Formula; Method; Remark; Work of separation (WoS) [J m⁻²]
orthorhombic Ni2Si(100) with a rhombohedral MoB2(10-14) overlayer, coincidence cell 4; ML-r2SCAN+rVV10; this method failed a lab check; 3.85
cubic CaO(100) with an orthorhombic Ta3N5(110) overlayer; ML-r2SCAN+rVV10; this method failed a lab check; 1.20
cubic GaAs(110) with a cubic CdSe(100) overlayer; ML-r2SCAN+rVV10; this method failed a lab check; 0.60
Fm-3m CaS(100) on P213 RuSi(110); ML-r2SCAN+rVV10; this method failed a lab check; 1.02
tetragonal Ag4SiO4(101) with a monoclinic ZrS3(001) overlayer; ML-r2SCAN+rVV10; this method failed a lab check; 0.55
P63/mmc MnTe(10-10) on Fm-3m CaO(100), fit 2; ML-r2SCAN+rVV10; this method failed a lab check; 0.26
F-43m SiGe(110) on Fm-3m PoO2(110); ML-r2SCAN+rVV10; this method failed a lab check; 2.62
hexagonal MoS2(0001) with a cubic ZnAl2O4(100) overlayer; ML-r2SCAN+rVV10; this method failed a lab check; 0.39